Estimates, from a fitted model

For each compound: ML-estimated band gap [eV]; ML-estimated volume per atom [Å³]; ML-estimated compression modulus [gigapascals]
Bi2TlClO4 is 2.06 16.80 72
PPdS0.7O0.3 is 1.34 16.97 75
Rb3Sb3Cr2S12 is 1.42 26.1 23.0
Ti3Nd2CaO10 is 3.35 12.14 162
CsCuAs2Se8 is 1.40 28.4 17.6
Ga2SeCl4 is 4.00 27.6 13.8
Y0.18Al0.82N is 4.58 11.36 171
Li0.94GaCu0.06S2 is 3.53 19.68 53